Machine-learning estimates, not calculations

wurtzite GaN, interstitial Co with charge +3; surrogate r2SCAN; energy barrier for diffusion (excluding formation): 1.99 eV
monoclinic HfO2 (P21/c), complex of Li at a site normally held by Hf and substitutional Y on the Hf site at nearest-neighbour separation; ML-estimated HSE06 (remark: shallow levels aren't counted); ε(+1/0) above the valence band maximum: 0.49 eV
SiC (F-43m), Fe hopping via vacancies, 3C, on Si's site, paired with a vacancy of Si, charge 0; estimated r2SCAN; migration enthalpy: 4.93 eV
GaSb-I, W_Ga-Zn_Ga complex; ML-estimated HSE06; binding energy with the Fermi level at mid-gap: 0.23 eV
BAs (F-43m), +1 state of Ni(i), zinc-blende; ML-predicted r2SCAN; rate-limiting migration barrier: 1.23 eV
bixbyite In2O3, N(i), q = +1; surrogate r2SCAN; activation energy for migration: 1.72 eV
silicon, C_Si–V_Si complex with charge +1; ML-estimated r2SCAN; hopping barrier for long-range diffusion: 2.64 eV
hafnon, HfSiO4, Sn_Si-V_Si complex; estimated HSE06; binding energy (positive if they attract) (Sn_Si(-2) + v_Si(-4) → Sn_Si–v_Si(-6)): -1.56 eV
monoclinic Ga2O3, Ba on Ga's site next to interstitial N; ML-predicted HSE06; binding energy (Fermi level at the conduction band's bottom): -0.11 eV
alpha-Al2O3 (R-3c), B_Al-W_Al complex; surrogate HSE06; binding energy (positive if they attract) (B_Al(0) + W_Al(+2) → B_Al–W_Al(+2)): 0.58 eV
SiGe, ordered as zinc blende (the real alloy is random), C on Si's site next to N on Si's site; ML-HSE06 (remark: shallow levels aren't counted); +1/0 level, VBM-referenced: 0.27 eV
InGaZnO4 (P2/m), Sc_In substitutional defect immediately neighbouring Na substituting for In, an ordered alloy; ML-estimated HSE06 (remark: shallow levels aren't counted); -1/-2 charge-state transition energy above the VBM: 1.02 eV
bixbyite Sc2O3, Sr-on-Sc substitution in the first coordination shell of one Fe atom in an interstitial position; ML-predicted HSE06 (remark: shallow levels aren't counted); E(+1/0) − E_VBM: 2.77 eV
rutile SnO2, Hf atom occupying a Sn site paired with Y in place of one Sn atom; estimated HSE06; binding energy with pair and constituents neutral: 0.36 eV
wurtzite AlN, Na at a site normally held by Al as a nearest neighbour of the W-on-Al substitution; surrogate HSE06; pair binding energy for a Fermi level at the conduction band's bottom: -0.56 eV
AlAs (F-43m), vacancy-mediated F_As (V_As partner), q = +3, zinc-blende; surrogate r2SCAN; migration energy: 2.3 eV